Surrogate-model predictions

NiAl(110)/V-terminated SrVO₃(001) interface; estimated r2SCAN+rVV10 (remark: this method has passed no lab check, and failed one on pairs that react); ideal work of separation (W_sep) 1.49 J/m²
Fm-3m Ca(110) on P6/mmm ZrB2(10-11); estimated r2SCAN+rVV10; separation work 1.96 J/m²
I4/mmm Ba4Sb2O(001) on P42/nmc ZrO2(001); estimated r2SCAN+rVV10; separation work 0.74 J/m²
I4/mmm MoSi2(001) on Fm-3m CoSi2(111); estimated r2SCAN+rVV10; separation work 3.08 J/m²
Ni₃P(110)/FeNi₃(111) interface; estimated r2SCAN+rVV10; separation work 3.61 J/m²
Ti₂InN(0001)/LaOF(101) interface; estimated r2SCAN+rVV10 (remark: this method failed a lab check: work of separation); separation work 1.58 J/m²
Cu₂CdSiTe₄(001)/Rh₂S₃(100) interface; estimated r2SCAN+rVV10; separation work 0.94 J/m²
I4/mmm In(001) on P4/mbm Mo3B2(110); estimated r2SCAN+rVV10; separation work 2.96 J/m²
P6222 NbGe2(0001) on R-3c InF3(01-12); estimated r2SCAN+rVV10 (remark: this method failed a lab check: work of separation); separation work 1.38 J/m²
MgNb₂O₆(100)/SrCO₃(001) interface; estimated r2SCAN+rVV10; separation work 1.79 J/m²
Ni(110)/YPO₄(110) interface; estimated r2SCAN+rVV10 (remark: this method failed a lab check: work of separation); separation work 1.01 J/m²
I4/mcm Ta5Ge3(110) on Fm-3m LiI(110); estimated r2SCAN+rVV10 (remark: this method failed a lab check: work of separation); separation work 0.89 J/m²
La₂O₂Te(103)/RbSmSe₂(101̄4) interface; estimated r2SCAN+rVV10; separation work 0.91 J/m²
Co₂FeAl(111)/PdCoO₂(011̄2) interface; estimated r2SCAN+rVV10; separation work 2.66 J/m²
Ni(110)/cubic ZrO₂(111) interface; estimated r2SCAN+rVV10 (remark: this method failed a lab check: work of separation); separation work 1.55 J/m²
1T'-MoTe₂(001)/PdCoO₂(011̄2) interface; estimated r2SCAN+rVV10; separation work 0.69 J/m²
AgMg(110) on HfGeO4(001) (scheelite structure); estimated r2SCAN+rVV10 (remark: this method failed a lab check: a work of adhesion's change between two substrates); ideal work of separation (W_sep) 1.52 J/m²
Pb(001)/Al-terminated AlB₂(0001) interface; estimated r2SCAN+rVV10 (remark: this method has passed no lab check, and failed one on pairs that react); ideal work of separation (W_sep) 1.02 J/m²
YIr₂(111)/hexagonal C(0001) interface; estimated r2SCAN+rVV10; separation work 1.24 J/m²
Fm-3m Pt(100) on P4/mmm FePt(101); estimated r2SCAN+rVV10; separation work 4.15 J/m²
Hf(101̄1)/PdHg(101) interface; estimated r2SCAN+rVV10; separation work 3.33 J/m²
V₂GaC(101̄0)/TiSi(110) interface; estimated r2SCAN+rVV10; separation work 2.09 J/m²
P42/mnm TaO2(101) on P6/mmm YCo5(10-10); estimated r2SCAN+rVV10; separation work 2.7 J/m²
Ir(111)/CoSi₂(111) interface; estimated r2SCAN+rVV10 (remark: this method has passed no lab check, and failed one on pairs that react); ideal work of separation (W_sep) 4.43 J/m²
VIr₃(100)/Lu(101̄0) interface; estimated r2SCAN+rVV10; separation work 5.26 J/m²
P63/mmc AlTi4N3(0001) on 6H SiC(0001)B; estimated r2SCAN+rVV10 (remark: this method failed a lab check: work of separation); separation work 6.18 J/m²
C2/m NbAs2(001) on I4/mmm In(001); estimated r2SCAN+rVV10; separation work 1.85 J/m²
PtO₂(010)/CaMg₂As₂(0001) interface; estimated r2SCAN+rVV10; separation work 1.76 J/m²
MgGeP₂(100)/Ge₂ON₂(100) interface; estimated r2SCAN+rVV10; separation work 2.62 J/m²
Pm-3m LaPd3(111) on Fm-3m GeTe(100); estimated r2SCAN+rVV10 (remark: this method failed a lab check: work of separation); separation work 1.81 J/m²
Im-3m Cs(111) on Fm-3m TiN(100); estimated r2SCAN+rVV10; separation work 0.34 J/m²
AlB2-type YSi₂(112̄0)/Cr(110) interface; estimated r2SCAN+rVV10; separation work 2.95 J/m²